Approximate values from a learned model.

ML-r²SCAN with HSE06's shift gives amorphous Si52La40Zr8 oxynitride with 35% N (remark: a learned potential made the glass; this method failed a lab check) an estimated optical band gap (Tauc) of 4.06 eV.

ML-r²SCAN with HSE06's shift predicts that aluminum scandium oxynitride glass (Al0.73Sc0.27O1.167N0.222) (remark: a learned potential made the glass; this method failed a lab check) has an estimated optical band gap (Tauc) of 4.84 eV.